Machine-learning estimates, not calculations

Task: estimate the ML-estimated HSE06 result for the nearest-neighbour pair of the Hf-on-Al substitution and Ag occupying one Al site in theta-Al2O3 (C2/m).
Answer: neutral-state association energy 5.03 eV

Q: What does surrogate HSE06 give for a complex of substitutional Ag on the Zn sublattice and a Cl interstitial in wurtzite ZnO (remark: shallow levels aren't counted)?
A: The +1/0 level relative to the VBM is 0.71 eV.